Estimates, from a fitted model

# ML-estimated band gap energy [electronvolts]; ML-estimated enthalpy of formation from the elements [eV atom⁻¹]
Y2Si4O11 (C2/c, #15) is 7.30, -3.45
Si0.1Ge0.9O2 is 5.14, -2.06
Yb3MoO7 is 2.81, -3.26
K0.8Rb0.2CdCl3 is 4.91, -1.75
Sr2As0.05V1.95Se3O15 is 2.78, -1.86
Cd3In2O6 (C2/c, #15) is 2.34, -1.54
LaFeSe3 is 0.39, -1.35
MgNb3O8 is 3.62, -2.95
Mo2S0.96O0.04Br2 is 1.50, -0.74
AgBe2BO3F2 is 4.59, -2.64
PbTe0.9Na0.1 is 0.45, -0.38
Mg0.15Zn2.85N2 is 1.56, -0.17
Si0.4Sn0.6O2 is 4.70, -2.40
MoCaS2O8 is 3.18, -1.96
LiErCdSe3 is 2.39, -1.47
EuSbCO5 is 2.90, -2.22
Ag3VS4 is 1.28, -0.42
K5MnGe3Cl15 is 3.07, -1.60
KCs2SbI6 (Fm-3m, #225) is 1.81, -1.14
Sr0.03Sn0.97B2O3F2 (P31m, #157) is 5.16, -2.56
Sr3MgTa2O9 is 4.49, -3.34
K0.9Na0.1CoF3 is 4.58, -2.67
BiSBr0.4Cl0.6 is 1.85, -0.66
Ba0.06Zn0.94S is 3.46, -1.11
Rb2Hg2PdF8 is 2.96, -2.04
Ag2MgGeS4 is 2.73, -0.66
K2Ca3Si3C4N12 is 4.79, -0.90
Li2CdGe3S8 is 3.18, -0.75
K3CoSi2O7 is 3.39, -2.50
BeAlSiH is 1.01, -0.05
V0.0009Cd0.9991Se is 1.76, -0.74
zinc nitride fluoride is 3.28, -1.15